{"compound": "C₅H₉Cl₅WNO₂", "space_group": "P2₁, monoclinic", "method": "ML-r2SCAN+rVV10", "bulk over shear modulus": 2.11}
{"compound": "CuH₂Hf₃Pr₄S₅", "space_group": "I4₁/acd, tetragonal", "method": "ML-r2SCAN+rVV10", "bulk over shear modulus": 1.83}
{"compound": "Ca2SnAlF9", "space_group": "P-1", "method": "ML-r2SCAN+rVV10", "bulk over shear modulus": 2.13}
{"compound": "O₁₂WY₆", "space_group": "R3̄, rhombohedral", "method": "ML-r2SCAN", "bulk over shear modulus": 2.08}
{"compound": "Cu₂GaGe₃Ti₂", "space_group": "Cm, monoclinic", "method": "ML-r2SCAN", "bulk over shear modulus": 1.81}
{"compound": "Ag₄B₄Dy", "space_group": "P4₂/nmc, tetragonal", "method": "ML-r2SCAN", "bulk over shear modulus": 2.48}
{"compound": "AgMnZr₆", "space_group": "I4/mmm, tetragonal", "method": "ML-r2SCAN", "bulk over shear modulus": 2.60}
{"compound": "cubic perovskite potassium calcium fluoride", "method": "ML-r2SCAN", "bulk over shear modulus": 1.97}
{"compound": "Al₄Au₈Sr", "space_group": "I4/mmm, tetragonal", "method": "ML-r2SCAN", "bulk over shear modulus": 4.44}
{"compound": "Rh4PdZr5", "space_group": "P4/mmm", "method": "ML-r2SCAN", "bulk over shear modulus": 6.37}
{"compound": "Mo₂Te", "space_group": "C2/m, monoclinic", "method": "ML-r2SCAN", "bulk over shear modulus": 1.87}
{"compound": "Al₈Ho₃Ru₃", "space_group": "Immm, orthorhombic", "method": "ML-r2SCAN", "bulk over shear modulus": 1.75}
{"compound": "GaLi₂Zn₃", "space_group": "R3̄m, rhombohedral", "method": "ML-r2SCAN", "bulk over shear modulus": 1.51}
{"compound": "MoPt₄Rh₄", "space_group": "P1, triclinic", "method": "ML-r2SCAN", "bulk over shear modulus": 2.23}
{"compound": "Mg₂Pt₄Si₇", "space_group": "P321, trigonal", "method": "ML-r2SCAN", "bulk over shear modulus": 2.99}
{"compound": "Ge₃Hf₂Si", "space_group": "Amm2, orthorhombic", "method": "ML-r2SCAN", "bulk over shear modulus": 1.48}
{"compound": "Ni₄Ta₃Ti", "space_group": "P4/mmm, tetragonal", "method": "ML-r2SCAN", "bulk over shear modulus": 3.21}
{"compound": "BaAl4SnS8", "space_group": "Pc", "method": "ML-r2SCAN+rVV10", "bulk over shear modulus": 1.81}
{"compound": "Mo₄NbTa₂W₂", "space_group": "C2/m, monoclinic", "method": "ML-r2SCAN", "bulk over shear modulus": 2.29}
{"compound": "Ce2HfGeN5", "space_group": "Cmc21", "method": "ML-r2SCAN", "bulk over shear modulus": 1.72}
{"compound": "PoPtSb", "space_group": "P2₁3, cubic", "method": "ML-r2SCAN", "bulk over shear modulus": 2.53}
{"compound": "CaSb₂SrZn", "space_group": "P1̄, triclinic", "method": "ML-r2SCAN+rVV10", "bulk over shear modulus": 1.65}
{"compound": "TiSnGeO6", "space_group": "C2/c", "method": "ML-r2SCAN+rVV10", "bulk over shear modulus": 1.92}
{"compound": "InMg₂Pd₄Sb", "space_group": "R3̄m, rhombohedral", "method": "ML-r2SCAN", "bulk over shear modulus": 3.37}